| formula | symmetry | system | theory | remark | result |
|---|---|---|---|---|---|
| 42.9Ta₂O₅·31.4HfO₂·25.7SiO₂ glass | - | - | ML-DFT (r2SCAN) | a learned potential made the glass | static dielectric constant ε0 14.1 |
| HfSiO₄(100)–Sb(0001) interface | - | - | ML-r2SCAN+rVV10 | this method failed a lab check | interfacial cleavage energy 0.35 J/m2 |
| Pd₂AgBi(110) surface | Fm3̄m, cubic | - | ML-RPBE | - | ΔE_NH* (RPBE) 1.39 eV |
| AgCuCdSiTe4 | I-4 | La on Si's site | ML-r2SCAN+rVV10 with HSE06 band edges | further charges may be stable | ε(0/−) − Ev 0.15 eV |
| tetragonal W₂B(211)/cubic SrS(100) | - | - | ML-r2SCAN+rVV10 | this method failed a lab check | work of separation (WoS) 1.19 J/m2 |
| AlAs–In₀.₃₁₂₅Al₀.₆₈₇₅As₀.₃₁₂₅Sb₀.₆₈₇₅ heterointerface, (001) orientation, at the in-plane lattice constant of In₀.₅Al₀.₅Sb | - | - | ML-HSE06 + spin-orbit coupling | this method failed a lab check | band offset CBM(In₀.₃₁₂₅Al₀.₆₈₇₅As₀.₃₁₂₅Sb₀.₆₈₇₅) − CBM(AlAs) 0.52 eV |
| ZrTaAl₂Ru₄(110) surface | P4₂/mnm, tetragonal | - | ML-DFT (r2SCAN) | - | surface energy 2.54 J/m2 |
| Mg4CdS5 | R3m | - | ML-DFT (r2SCAN) | - | ε∞ 4.10 |
| a-SiO₂/(Gd,Hg)Ox/a-HfO₂ (Gd:Hg = 50:50 in the interlayer) | - | - | ML-DFT (r2SCAN) | a learned potential made the glass; this method failed a lab check; the HfO2 is largely crystalline | threshold voltage shift -0.690 V |
| Fe₂O₃ | C2/m, monoclinic | vacant iron site | ML-hybrid DFT (HSE06) | further charges may be stable | ε(0/−) − Ev 1.25 eV |
| AlPb on amorphous Al2O3 | - | - | ML-DFT (r2SCAN) | a learned potential made the glass | work per unit area to separate the interface without relaxation 0.78 J/m2 |
| GeNb₃S₆ | P6₃/mcm, hexagonal | - | ML-DFT (r2SCAN) | without LO-TO splitting | highest optical phonon frequency at Γ 393 1/cm |
| cubic Pd₃Sn(100)/cubic YSe(100) | - | - | ML-r2SCAN+rVV10 | this method failed a lab check | work of separation (WoS) 2.56 J/m2 |
| Ga₃InS₄ | Pmn2₁, orthorhombic | - | ML-DFT (r2SCAN) | - | formation energy -0.70 eV atom⁻¹ |
| SmCo₂Al(001) surface | Pmma, orthorhombic | - | ML-RPBE | - | DFT-RPBE adsorption energy E_ads of N -0.79 eV |
| In₀.₄₃₇₅Ga₀.₅₆₂₅As–In₀.₅Ga₀.₅As₀.₁₂₅P₀.₈₇₅ heterointerface, (001) orientation, at the in-plane lattice constant of Si₀.₀₃₁₂₅Ge₀.₉₆₈₇₅ | - | - | ML-HSE06 + spin-orbit coupling | this method failed a lab check | band offset CBM(In₀.₅Ga₀.₅As₀.₁₂₅P₀.₈₇₅) − CBM(In₀.₄₃₇₅Ga₀.₅₆₂₅As) 0.44 eV |
| β-Al₀.₂₅In₀.₅Ga₁.₂₅O₃–β-Al₀.₇₅In₀.₅Ga₀.₇₅O₃ heterointerface, (2̄01) orientation, at the in-plane lattice constant of β-AlIn₀.₅Ga₀.₅O₃ | - | - | an ML model of a dielectric-dependent hybrid + spin-orbit coupling | this method failed a lab check | band offset CBM(β-Al₀.₇₅In₀.₅Ga₀.₇₅O₃) − CBM(β-Al₀.₂₅In₀.₅Ga₁.₂₅O₃) 0.23 eV |
| In₀.₅Al₀.₀₆₂₅Ga₀.₄₃₇₅As–In₀.₅Al₀.₁₂₅Ga₀.₃₇₅As heterointerface, (001) orientation, at the in-plane lattice constant of InAs | - | - | ML-HSE06 + spin-orbit coupling | this method failed a lab check | band offset VBM(In₀.₅Al₀.₀₆₂₅Ga₀.₄₃₇₅As) − VBM(In₀.₅Al₀.₁₂₅Ga₀.₃₇₅As) 0.03 eV |
| C10H10CsNO3 | Cm | - | ML-r2SCAN+rVV10 | - | formation energy -0.36 eV atom⁻¹ |
| Gd₆Ti₈CuSb₄(100) surface | Pmmn, orthorhombic | - | ML-DFT (r2SCAN) | - | vacuum work function 3.52 eV |
| Y2ScIn2Pt6 | P-6m2 | - | ML-DFT (r2SCAN) | - | compression modulus 140 GPa |
| In₀.₂₅Ga₀.₇₅As–Al₀.₁₈₇₅Ga₀.₈₁₂₅As₀.₇₅Sb₀.₂₅ heterointerface, (001) orientation, at the in-plane lattice constant of In₀.₁₂₅Al₀.₈₇₅As | - | - | ML-HSE06 + spin-orbit coupling | this method failed a lab check | band offset CBM(Al₀.₁₈₇₅Ga₀.₈₁₂₅As₀.₇₅Sb₀.₂₅) − CBM(In₀.₂₅Ga₀.₇₅As) 0.43 eV |
| tetragonal SnO₂(100)/orthorhombic Sr₃P₄(010) | - | - | ML-r2SCAN+rVV10 | this method failed a lab check | work of separation (WoS) 1.33 J/m2 |
| Zn₀.₉₃₇₅Cd₀.₀₆₂₅Se₀.₁₈₇₅Te₀.₈₁₂₅–Al₀.₈₁₂₅Ga₀.₁₈₇₅As₀.₂₅Sb₀.₇₅ heterointerface, (001) orientation, at the in-plane lattice constant of GaSb | - | - | ML-HSE06 + spin-orbit coupling | this method failed a lab check | band offset VBM(Zn₀.₉₃₇₅Cd₀.₀₆₂₅Se₀.₁₈₇₅Te₀.₈₁₂₅) − VBM(Al₀.₈₁₂₅Ga₀.₁₈₇₅As₀.₂₅Sb₀.₇₅) -0.41 eV |
| HfRhAg₂ | Pbam, orthorhombic | - | ML-DFT (r2SCAN) | - | ωp 4.13 eV |
| RhSe₃ homobilayer | - | - | ML-r2SCAN+rVV10 | this method failed a lab check | reversible work of separation per unit interface area 0.550 J/m2 |
| Y₃Ni₃Ga₈(130) surface | Immm, orthorhombic | - | ML-DFT (r2SCAN) | - | vacuum work function 3.93 eV |
| ZnMnF4 | P21/c | (010) surface, from the bulk band edges | ML-r2SCAN+U | - | E_vac − E_VBM 6.82 eV |
| Na₄Y₃NpS₈ | R3̄m, rhombohedral | - | ML-r2SCAN+rVV10 | - | electron band mass 0.54 m₀ |
| NaPO₃(112̄0) surface | R3̄c, rhombohedral | - | ML-r2SCAN+rVV10 | - | surface energy 0.46 J/m2 |
| In₇Cr₉S₂₄(010) surface | Cm, monoclinic | - | ML-DFT (r2SCAN) | - | surface energy 0.82 J/m2 |
| Mg₆Zr₉NbV₂As₁₂N₆ | P4mm, tetragonal | - | ML-DFT (r2SCAN) | - | estimated energy band gap 0.00 eV |